Crystal, Symmetry, Theory, Surface energy [J/m^2]
lanthanum diselenide(114), "I4/mmm, tetragonal", ML-r2SCAN, 0.48
NaAg4Ga2(001), "P21/c, monoclinic", ML-r2SCAN, 0.75
Ca5Zn6(131), "Cmmm, orthorhombic", ML-r2SCAN, 0.70
Np5CSb3(10-10), "P63/mcm, hexagonal", ML-r2SCAN, 0.87